A fitted model's guesses for materials that may not exist (not calculations):

When Ti<sub>7</sub>B<sub>3</sub> (P2<sub>1</sub>/m) is calculated with ML-DFT-r2SCAN, the phonon-limited resistivity at 300 K is 122 μΩ cm. We ran ML-r2SCAN+rVV10 on amorphous Mo61Mg22Ge17 oxide (remark: a learned potential made the glass) and found that its formation energy is -2.33 eV/atom. When Fr<sub>2</sub>MgS<sub>2</sub> (I4/mmm) is calculated with ML-DFT-HSE06, the predicted band gap is 3.11 eV. When KLi4AlO4 (P21/c) (at 300 K) is calculated with ML-DFT-r2SCAN, the isotopically pure lattice thermal conductivity is 2.99 W/(m K). When AcAl<sub>3</sub>V<sub>4</sub>O<sub>16</sub> (C222) is calculated with ML-DFT-r2SCAN (remark: without LO-TO splitting), the highest zone-center phonon is 992 cm⁻¹. When InSiS<sub>3</sub> (2L) is calculated with ML-r2SCAN+rVV10 (remark: this method failed a lab check), the work of separation is 0.242 J/m². We ran ML-RPBE on the (101) face of BaCuAs (Pnma) and found that its adsorption energy of H by RPBE is -0.19 eV. When Si<sub>6</sub>As<sub>6</sub>H<sub>9</sub>NO<sub>21</sub> (P-3) is calculated with ML-r2SCAN+rVV10, the shear modulus is 17.4 GPa. When melt-quenched amorphous As<sub>22</sub>Sb<sub>12</sub>Te<sub>13</sub>Se<sub>53</sub> is calculated with ML-r2SCAN+D3 (remark: a learned potential made the glass), the predicted gap without tail states is 1.41 eV. When C<sub>16</sub>H<sub>20</sub>Mo<sub>6</sub>N<sub>6</sub>NiO<sub>22</sub> (P-1) is calculated with ML-r2SCAN+rVV10 (remark: without LO-TO splitting), the highest zone-center phonon is 3448 cm⁻¹. When TlC<sub>3</sub>H<sub>3</sub>O<sub>3</sub> (2L) is calculated with ML-r2SCAN+rVV10 (remark: this method failed a lab check), the work of separation is 0.304 J/m². When an isolated Ba solute atom in Ir (Fm-3m) is calculated with ML-DFT-r2SCAN, the heat of solution from its element is 5.51 eV.